Values estimated by a neural network for materials that may not exist:

ML-RPBE run on (111) In2NbO3 surface (space group No. 14) finished: H adsorption energy (RPBE) = -0.09 eV
ML-RPBE run on (310) NbRe6Sb3Ru2O24 surface (space group No. 139) finished: H adsorption energy (RPBE) = -0.78 eV
ML-RPBE run on SrRu2BP (space group I4mm), (100) surface finished: H adsorption energy (RPBE) = -0.66 eV
ML-RPBE run on (111) IrHg7O12 surface (space group No. 204) finished: E_ads of CO (RPBE) = -0.65 eV
an ML model of the study of adsorption in HSE06 (starting from r2SCAN's structures) run on (001) PaAuAl2 surface (space group No. 63) finished: ΔE_ads(HCOO) at the HSE06 level = -2.91 eV
ML-r2SCAN run on YMg3Sb2 (space group Immm), (011) surface finished: E_ads of CH3 (r2SCAN) = -0.05 eV
ML-RPBE run on Mg2Mn2N3 (space group C2/m), (31-1) surface finished: H adsorption energy (RPBE) = -0.48 eV
ML-RPBE run on RbK6O2 (space group Ibam), (110) surface finished: O adsorption energy (RPBE) = -0.11 eV
ML-BEEF-vdW, on RPBE's structures run on (130) CeY3Si2IrPt5 surface (space group No. 63) finished: BEEF-vdW oxygen adsorption energy E_ads = -2.03 eV
ML-r2SCAN run on trivanadium tetrasulfide (V3S4) (space group No. 12), (20-1) surface finished: E_ads of CO (r2SCAN) = -0.84 eV
ML-RPBE run on (113) Y5Mg4Ru surface (space group No. 123) finished: N adsorption energy (RPBE) = -2.11 eV
an ML model of the study of adsorption in HSE06 (starting from r2SCAN+rVV10's structures) run on (110) CdAl2SnN4 surface (space group No. 31) finished: sulfur adsorption energy calculated with the HSE06 hybrid functional = -0.52 eV
an ML model of the study of adsorption in HSE06+D4 (starting from r2SCAN's structures) run on NaWO2(AsO4) (space group No. 33), (100) surface finished: ΔE_H* (HSE06+D4) = -0.74 eV
ML-r2SCAN run on (0001) Zr7N6 surface (space group No. 148) finished: meta-GGA (r2SCAN) adsorption energy for *H = -1.39 eV
an ML model of the study of adsorption in HSE06+D4 (starting from r2SCAN's structures) run on (10-1) RbGdW2O8 surface (space group No. 15) finished: energy of adsorption of OH from the D4-corrected HSE06 hybrid functional = 1.91 eV
an ML model of the study of adsorption in HSE06 (starting from r2SCAN+rVV10's structures) run on strontium selenide (SrSe) (space group No. 62), (100) surface finished: hydrogen adsorption energy calculated with the HSE06 hybrid functional = 1.69 eV